Estimated by a model fitted to DFT

With surrogate r2SCAN, we obtain for the Fe_Si-V_Si pair with charge -1 in SiC (3C) a diffusion barrier of 3.93 eV. Calculations on Ta(i)(+5) in CdTe (zinc-blende) with estimated r2SCAN yield a hopping barrier for long-range diffusion of 1.65 eV.